Surrogate-model predictions

We ran surrogate r2SCAN+rVV10 on Pnma Cr3C2(100) on F-43m ErAuSn(110) (remark: this method failed a lab check: work of separation) and found that its work of separation is 2.98 J/m².

When MgCu2-type ZrW2 (100) deposited on TiO2 (112) [I41/amd] is calculated with surrogate r2SCAN+rVV10 (remark: this method failed a lab check: work of separation), the work of separation is 2.94 J/m².

We ran surrogate r2SCAN+rVV10 on orthorhombic Mg2SiO4 (101) deposited on chalcopyrite MgGeAs2 (100) and found that its work of separation is 1.47 J/m².

We ran surrogate r2SCAN+rVV10 on body-centered cubic Nb (110) deposited on trigonal Ho2O2Se (01-11) (remark: this method failed a lab check: work of separation) and found that its work of separation is 2.08 J/m².

When rhombohedral LiRhO2 (10-14) deposited on rhombohedral InSe (0001) is calculated with surrogate r2SCAN+rVV10, the work of separation is 0.56 J/m².

We ran surrogate r2SCAN+rVV10 on Fm-3m Au(111) on Pm-3n Nb3Te(110) and found that its work of separation is 4.23 J/m².

When tetragonal TaMoN (001) deposited on tetragonal AgInS2 (101) is calculated with surrogate r2SCAN+rVV10 (remark: this method failed a lab check: work of separation), the work of separation is 1.24 J/m².

When tetragonal Ta5Ge3 (110) deposited on tetragonal K2PdCl4 (100) is calculated with surrogate r2SCAN+rVV10 (remark: this method failed a lab check: work of separation), the work of separation is 1.35 J/m².

We ran surrogate r2SCAN+rVV10 on B1 LaBi (100) deposited on rhombohedral NaScO2 (10-14) (remark: this method failed a lab check: work of separation) and found that its work of separation is 0.67 J/m².

When hexagonal Hf5Si3 (10-10) deposited on cubic TiRu (110) is calculated with surrogate r2SCAN+rVV10, the work of separation is 4.89 J/m².

When orthorhombic FeAl3Si2 (110) deposited on tetragonal MoSi2 (101) is calculated with surrogate r2SCAN+rVV10, the work of separation is 3.09 J/m².

When cubic Ca (100) deposited on orthorhombic SrSnO3 (010) is calculated with surrogate r2SCAN+rVV10 (remark: this method failed a lab check: work of separation), the work of separation is 3.43 J/m².